{"formula": "tetragonal BaGdScO₄", "sg": "P4₂/mbc", "xc": "ML-r2SCAN, quasi-harmonic to first order", "r²SCAN orientation-averaged coefficient of linear thermal expansion at 300 K [ppm/K]": 9.5}
{"formula": "monoclinic SrZn₁₅Te₈S₈", "sg": "Cc", "xc": "ML-r2SCAN+rVV10", "direction-averaged coefficient of linear thermal expansion (CLTE) at 300 K [ppm/K]": 7.9}
{"formula": "cubic Fe₂Co₂₁B₆", "sg": "Fm3̄m", "xc": "ML-r2SCAN", "direction-averaged coefficient of linear thermal expansion (CLTE) at 300 K [ppm/K]": 11.5}
{"formula": "Zr5Rh3", "sg": "P63/mcm", "xc": "ML-r2SCAN", "direction-averaged coefficient of linear thermal expansion (CLTE) at 300 K [ppm/K]": 8.9}